Approximate values: calculated results with some random noise added.

This section concerns a Be–Cd defect pair (BeGa–CdGa) in gallium nitride, whose metastable (−/0) thermodynamic transition level below the conduction band edge in approximate HSE is 3.1 eV.
The value we adopt for the approximate r2SCAN with HSE06 band edges n-type barrier height of Rh2Sb on InP(001) (remark: this method failed its lab check) is 0.38 eV.
For the minimum energy found with respect to the nearest pair for charge 0 and defect–defect distance 4.13 Å of a C–vacancy defect pair (CO–VO) in bixbyite indium oxide, approximate r²SCAN yields about 0.93 eV.
The pair binding energy for Sn_In^+ + O_i^2- -> (Sn_In–O_i)^- (positive = bound) that approximate PBE0 assigns to Sn on In's site next to interstitial O in InGaZnO4 (P2/m, an ordered alloy) (remark: Sn_In–O_i(-1) is lower with its parts further apart) is about 0.01 eV.
The approximate HSE value of the metastable (+/2+) thermodynamic transition level below the conduction band edge for a H–H defect pair (H_i–H_i) in h-boron nitride (remark: H_i–H_i(+2) is lower with its parts further apart) is 3.64 eV.
System: a C–Cl defect pair (CS–ClS) in 2H-molybdenum disulfide; functional: approximate HSE; (−/0) thermodynamic transition level above the valence band edge: 1.46 eV.
System: the Ca4P2O (001)/SnO2 (100) heterojunction; functional: approximate r2SCAN+rVV10 with HSE06 band edges; conduction-band offset (film minus the substrate): 1.9 eV.
The migration energy along [0 1 0] that approximate r²SCAN assigns to Zn_i migration in θ-alumina (C2/m, q = 0) is 0.81 eV.
With approximate HSE, the interface segregation energy E_seg with respect to bulk Ge for Be in place of Ge or Si at the interface of Si0.5Ge0.5 on Ge(001) (1.55×10¹⁴ per cm²) (remark: the alloy is an ordered stand-in) is about 0.1 eV.
For the work of separation without relaxation for a Cd (10-10) contact to 1L-GeS, the approximate r2SCAN+rVV10 value is about 0.5 J m-2.
Based on approximate HSE06 + SOC, the valence-band offset (first layer minus the second layer) for an AlxGa1−xSb (x = 0.25)/InAs1−xSbx (x = 0.0625) heterostructure on GaSb(001) is estimated at about 0.64 eV.
The (2+/3+) thermodynamic transition level above the valence band edge that approximate HSE assigns to a P–vacancy defect pair (PSi–VSi) in zircon-type ZrSiO4 (remark: the host may rearrange around P_Si–v_Si(+3); P_Si–v_Si(+3) has rearranged away from the named sites; the host may rearrange around P_Si–v_Si(+2); P_Si–v_Si can rearrange into a lower defect; a lower state of P_Si–v_Si(+2) may be missing; a lower state of P_Si–v_Si(+3) may be missing) is about 0.6 eV.
